Estimated by a model fitted to DFT

Compound & Method & Remark & Work of separation (WoS) [J m-2] \\
\hline
Li(110)/CsS(101) interface & ML-predicted r2SCAN+rVV10 & this method failed a lab check: work of separation & 1.62 \\
PbZrO$_3$(001)/Pb$_2$OClF(010) interface & ML-predicted r2SCAN+rVV10 & - & 0.64 \\